Within ML-DFT-HSE06, rhombohedral CsCl2Br in R-3, rhombohedral is found to have a predicted least direct gap with spin-orbit coupling of 3.74 eV.
tetragonal Li7AgMg48Sc8O64 in I4/mmm, tetragonal was studied in ML-DFT-r2SCAN, where its elastic constant (C66) equals 130.8 GPa.
Within ML-DFT-r2SCAN, orthorhombic CaYGaSi in Amm2, orthorhombic is found to have a reflectance (450 nm) of 44.1 %.
A neutral vacant Sr site (VSr) in cubic SrFe2 in Fd-3m, cubic (Sr-rich growth conditions) was studied in ML-DFT-r2SCAN, where its unrelaxed formation energy equals 1.66 eV.
Within ML-DFT-r2SCAN, tetragonal CaAu6Mg in P4/mmm, tetragonal is found to have a predicted band gap with spin-orbit coupling of 0.00 eV.
Li2TeO3 in P-1 (at 300 K) was studied in ML-DFT-r2SCAN, where its median lifetime (heat carriers) equals 13.9 ps.
Within ML-r²SCAN+rVV10, orthorhombic KNaTcBr6 in Pccn, orthorhombic (at a temperature of 300 K) is found to have a median speed (heat carriers) of 1.24 km/s.
monoclinic BiAlF in C2/m, monoclinic was studied in ML-DFT-r2SCAN, where its transverse sound speed equals 1.43 km/s.
Within ML-DFT-r2SCAN, hexagonal Pt3Zn in P-6m2, hexagonal is found to have a volume of 15.0 Å³ per atom.
Within ML-r²SCAN+rVV10, tetragonal CdBe4Se5 in I-42m, tetragonal is found to have a highest phonon frequency of 595 cm-1.
Within ML-DFT-r2SCAN, ZnBi6O4(AsO4)4 in P-1 is found to have a predicted band gap with spin-orbit coupling of 3.47 eV.
Within ML-r²SCAN+rVV10, orthorhombic CsBaInTe3 in Cmcm, orthorhombic is found to have a Young's modulus of 21.3 GPa.